Estimated by a model fitted to DFT

Cu(100) on ZrAl3(001)
functional: ML-estimated r2SCAN+rVV10
interfacial work of separation: 3.29 J m⁻²